A fitted model's guesses for known or invented materials (not calculations):

Calculations on Ag2Ir21Pd7Pt2 in P3m1 with ML-DFT-r2SCAN yield an ε′(633 nm) of -23.8.
Calculations on Ca3Mn2Ge2Sb3 in P63/mmc with ML-DFT-r2SCAN yield a C_abs/V of a small sphere in water (700–1350 nm) of 3.49 μm²/μm³.